{"compound": "Zr5P3", "space_group": "P4/mmm", "method": "ML-r²SCAN", "formation energy [eV per atom]": -1.19}
{"compound": "In4SnTe3", "space_group": "Cmmm", "method": "ML-PBEsol+SOC", "resistivity at 300 K [μΩ cm]": 28.2}